Within ML-r2SCAN with HSE06 band edges, Au incorporated on the Mg sublattice in orthorhombic MgF₂ (space group #60) (growth conditions giving the lowest defect formation energy) (remark: further charges may be stable) is found to have a formation energy with Fermi level in mid gap of 1.97 eV. RbCrNiSbF9 (space group C2) was studied in ML-HSE06, where its estimated band gap equals 4.38 eV.